Surrogate-model predictions

| crystal | symmetry | case | theory | remark | result |
|---|---|---|---|---|---|
| Si | - | substitutional Pt impurity adjacent to the Si self-interstitial | ML-predicted HSE06 | - | binding energy E_b for Pt_Si[0] + Si_i[+] → (Pt_Si–Si_i)[+] (energy cost of separating the pair) 2.32 eV |
| β-Ga2O3 | C2/m, No. 12 | S at the O position adjacent to a Cl interstitial defect | ML-estimated HSE06 | - | binding energy E_b for S_O[0] + Cl_i[+] → (S_O–Cl_i)[+] (energy cost of separating the pair) 0.29 eV |
| 3C-CSi | F-43m, No. 216 | Be at the Si position adjacent to S at the C position | estimated HSE06 | shallow levels aren't counted | donor level (+/0) above E_v 0.15 eV |
| GaN | - | Sn at the Ga position adjacent to a Ni interstitial defect | ML-estimated HSE06 | - | binding energy E_b for neutral defects (energy cost of separating the pair) 0.05 eV |
| hexagonal La2O3 | - | Ga at the La position adjacent to a La vacancy | surrogate HSE06 | - | binding energy E_b for Ga_La[0] + V_La[0] → (Ga_La–V_La)[0] (energy cost of separating the pair) 0.51 eV |
| MgO | - | S at the O position adjacent to a Be interstitial defect | ML-HSE06 | - | binding energy E_b for S_O[0] + Be_i[2+] → (S_O–Be_i)[2+] (energy cost of separating the pair) 0.27 eV |
| CTa | Fm-3m, No. 225 | migration of the Ba_Ta–V_Ta pair, rock-salt | ML-predicted r2SCAN | - | migration barrier 4.75 eV |
| bixbyite In2O3 | Ia-3, No. 206 | Mo at the In position adjacent to Si at the In position | surrogate HSE06 | shallow levels aren't counted | triple donor level (3+/2+) above E_v 2.28 eV |
| ZnTe | F-43m | S on Te's site next to interstitial Cu | ML-HSE06 | shallow levels aren't counted | transition level (+/-) above E_v 1.9 eV |
| theta-Al2O3 | C2/m | As on Al's site next to Te on O's site | surrogate HSE06 | shallow levels aren't counted | transition level (0/2-) above E_v 5.66 eV |
| low quartz (O2Si) | - | C at the O position adjacent to a Si vacancy | ML-estimated HSE06 | - | binding energy E_b for C_O[2+] + V_Si[0] → (C_O–V_Si)[2+] (energy cost of separating the pair) 10.2 eV |
| OZn | - | Cl at the O position adjacent to Si at the O position | ML-predicted HSE06 | shallow levels aren't counted | transition level (5+/3+) above E_v 0.07 eV |
| rutile GeO2 | P42/mnm | Ta on Ge's site next to interstitial C | ML-estimated HSE06 | shallow levels aren't counted | triple donor level (3+/2+) above E_v 1.75 eV |
| rhombohedral AlLaO3 | - | Re at the La position adjacent to an O vacancy | ML-predicted HSE06 | shallow levels aren't counted | donor level (+/0) below E_c 1.52 eV |
| GaInO4Zn | P2/m, No. 10 | Na at the In position adjacent to a Ga vacancy, alloy in an ordered configuration | ML-predicted HSE06 | shallow levels aren't counted | transition level (2-/4-) above E_v 2.38 eV |
| wurtzite BeO | P6_3mc, No. 186 | Cl at the O position adjacent to Zr at the Be position | ML-predicted HSE06 | shallow levels aren't counted | double acceptor level (-/2-) above E_v 8.7 eV |
| zinc-blende GaAs | F-43m | Mn on Ga's site next to interstitial F | estimated HSE06 | - | binding energy E_b for Mn_Ga[-] + F_i[-] → (Mn_Ga–F_i)[2-] (energy cost of separating the pair) -0.16 eV |
| SeZn | - | Sn at the Zn position adjacent to Y at the Zn position | ML-predicted HSE06 | - | binding energy E_b for Sn_Zn[0] + Y_Zn[+] → (Sn_Zn–Y_Zn)[+] (energy cost of separating the pair) 0.19 eV |
| monoclinic HfO2 | P2_1/c, No. 14 | Li interstitial defect adjacent to a N interstitial defect | surrogate HSE06 | - | binding energy E_b for E_F at midgap (energy cost of separating the pair) 0.64 eV |
| 2H-MoS2 | P6_3/mmc, No. 194 | As at the S position adjacent to F at the S position | ML-predicted HSE06 | - | binding energy E_b for As_S[-] + F_S[0] → (As_S–F_S)[-] (energy cost of separating the pair) 0.19 eV |
| O2Zr | P4_2/nmc, No. 137 | Si_i migration, tetragonal, neutral | estimated r2SCAN | - | migration barrier 1.31 eV |
| 2H-Se2W | - | Si at the W position adjacent to Si at the W position | estimated HSE06 | shallow levels aren't counted | triple acceptor level (2-/3-) above E_v 1.43 eV |
| C-type O3Sc2 | - | W at the Sc position adjacent to a Sc vacancy | estimated HSE06 | - | binding energy E_b for W_Sc[+] + V_Sc[3-] → (W_Sc–V_Sc)[2-] (energy cost of separating the pair) 1.06 eV |
| cubic CeO2 | - | La at the Ce position adjacent to a K interstitial defect | surrogate HSE06 | shallow levels aren't counted | donor level (+/0) above E_v 0.54 eV |